trigonal Ta2C(01-11) on tetragonal Cu2S(101); ML-r2SCAN+rVV10 with HSE06 band edges (remark: this method failed a lab check); electron barrier 0.6 eV
cubic Ca(111) on tetragonal SnO2(110), coincidence cell 2; ML-r2SCAN+rVV10 with HSE06 band edges (remark: this method failed a lab check); electron barrier -0.7 eV
cubic TiN(100) on cubic GaSb(110); ML-r2SCAN+rVV10 with HSE06 band edges (remark: this method failed a lab check); electron barrier 0.7 eV
cubic Nb3Sn(110) on cubic ZrO2(110); ML-r2SCAN+rVV10 with HSE06 band edges (remark: this method failed a lab check); electron barrier 0.8 eV
P63/mmc Ti2GaC(0001) on R3m GeTe(11-20); ML-r2SCAN+rVV10 with HSE06 band edges (remark: this method failed a lab check); electron barrier 0.3 eV
orthorhombic TiB(001) on trigonal PtS2(0001); ML-r2SCAN+rVV10 with HSE06 band edges (remark: this method failed a lab check); electron barrier 0.7 eV
hexagonal Ta2AlC(0001) on cubic CdTe(110), coincidence cell 2; ML-r2SCAN+rVV10 with HSE06 band edges (remark: this method failed a lab check); electron barrier -0.2 eV
hexagonal Mg(0001) on monoclinic BiS2(10-1); ML-r2SCAN+rVV10 with HSE06 band edges (remark: this method failed a lab check); electron barrier 0.3 eV